In place of calculations or measurements, all entries below give a machine-learned model's estimate of what the named method would yield. Some random noise has been added.

The binding energy Eb (positive means attraction) for neutral pair from neutral constituents obtained with ML-estimated hybrid DFT (HSE06) for the (Pt(i)–Ba(Ti)) defect complex in rutile TiO2 (P42/mnm) is 4.3 eV.
Modelling Cr on Ge's site next to interstitial Cu in alpha-quartz GeO2 (P3121) with ML-estimated hybrid DFT (HSE06), one finds that the Eb for neutral pair from neutral constituents (positive if bound) is 3.0 eV.
Modelling In at a site normally held by Ge at an interface site in the Hf2Si/Ge (100) stack (remark: an idealized interface) with ML-estimated DFT (r2SCAN), one finds that the best-site segregation energy (interface minus semiconductor interior) is about -0.71 eV.
Method: ML-estimated DFT (r2SCAN); property: energy of segregation (dopant at the optimal interface site minus dopant in the semiconductor); structure: an extra H atom between lattice sites located at the Si (100)/HfRh boundary (remark: an idealized interface); value: about -1.64 eV.
The ML-estimated hybrid DFT (HSE06) data give the incremental interstitial binding energy for one O atom in an interstitial position held at the vacancy-dopant cluster Te4V in silicon (remark: all defects neutral) as 1.0 eV.
Result for an interface between V3Si (A15) and Ge (100) containing C on a host lattice site (remark: an idealized interface), ML-estimated DFT (r2SCAN) level, segregation energy per atom (most stable interface position minus a position inside the semiconductor): about -2.4 eV.
With exchange and correlation described by ML-estimated DFT (r2SCAN), the work of separation after relaxation for the interface between La (001) and B-terminated TiB2 (0001) containing F at 2.1 atoms per nm² (remark: not checked against measurements) is about 3.4 J m-2.
ML-estimated hybrid DFT (HSE06) puts the binding energy (positive if bound) for neutral pair from neutral constituents for the (Be_Al + Mo_La) complex in rhombohedral lanthanum aluminate at about 1.59 eV.
At the ML-estimated DFT (r2SCAN) level, the segregation energy per atom (most stable interface position minus a position inside the semiconductor) for a single F interstitial where Pt (fcc) meets Si (110) (remark: an idealized interface) is about -1.9 eV.
Note on a silicon-on-boron substitution adjacent to the boron self-interstitial in h-boron nitride (P6_3/mmc): binding energy E_b (positive if bound) for neutral pair from neutral constituents with ML-estimated hybrid DFT (HSE06) is about 2.83 eV.
For the Ta-Hf pair (Ta_{Ge}–Hf_{i}) in α-Ge, we find the ML-estimated hybrid DFT (HSE06) binding energy (positive if they attract) (between neutral defects) to be 1.4 eV.
The ML-estimated DFT (r2SCAN) result for the interfacial segregation energy (energy at the preferred interface site, taking the semiconductor interior as zero) of a substitutional Mg atom at the MoNi3/Si (110) interface (remark: an idealized interface) is -2.9 eV.
